Approximate values from a learned model for possibly hypothetical materials:

We ran ML-DFT-HSE06 on K₂NaNbO₄ (Cc, No. 9) and found that its electronic part of the relative permittivity (εel) is 2.52.